NiLa2GeO6 in R3 by ML-r²SCAN+U shifted to the HSE06 gap => refractive index n in the crystallographic c direction at λ = 589 nm 2.10